Machine-learning estimates, not calculations

a film of Gd2BiO2(101) on YCuS2(001) was studied in estimated r2SCAN+rVV10 (remark: this method failed a lab check: work of separation), where its work of separation W_sep equals 1.19 J/m2.

a film of TiSi(210) on GaF3(01-12) was studied in estimated r2SCAN+rVV10 (remark: this method failed a lab check: work of separation), where its work of separation W_sep equals 1.13 J/m2.

Within estimated r2SCAN+rVV10, a film of Pd(111) on SnO2(110) (remark: this method failed a lab check: work of separation) is found to have a work of separation W_sep of 1.62 J/m2.

Within estimated r2SCAN+rVV10, a film of YH2(111) on TiGa3(001) is found to have a work of separation W_sep of 1.9 J/m2.

I4/mcm V5Si3(101) on R-3c AlF3(01-12) was studied in estimated r2SCAN+rVV10 (remark: this method failed a lab check: work of separation), where its work of separation W_sep equals 0.95 J/m2.

Within estimated r2SCAN+rVV10, a film of CoB(110) on BiOCl(001) (remark: this method failed a lab check: work of separation) is found to have a work of separation W_sep of 0.67 J/m2.

Within estimated r2SCAN+rVV10, AgMg(110) on LaGaO3(100) (orthorhombic perovskite structure) (remark: this method failed a lab check: a work of adhesion's change between two substrates) is found to have a work of separation W_sep of 1.36 J/m2.

P21/c MoO2(10-1) on R-3m RbLaS2(0001) was studied in estimated r2SCAN+rVV10 (remark: this method failed a lab check: work of separation), where its work of separation W_sep equals 0.34 J/m2.

Within estimated r2SCAN+rVV10, a film of cubic GaN(111)A on AlInN2(110) [wurtzite (10-10)] is found to have a work of separation W_sep of 2.59 J/m2.

Within estimated r2SCAN+rVV10, a film of NdPt2(110) on CuInS2(110) (remark: this method failed a lab check: work of separation) is found to have a work of separation W_sep of 2.01 J/m2.

Al(001) on LaAlO3(10−14) (rhombohedral perovskite structure) was studied in estimated r2SCAN+rVV10 (remark: this method failed a lab check: a work of adhesion's change between two substrates), where its work of separation W_sep equals 1.27 J/m2.

Within estimated r2SCAN+rVV10, a film of Pt3Te4(0001) on Ag2BaSnSe4(010) (remark: this method failed a lab check: work of separation) is found to have a work of separation W_sep of 0.32 J/m2.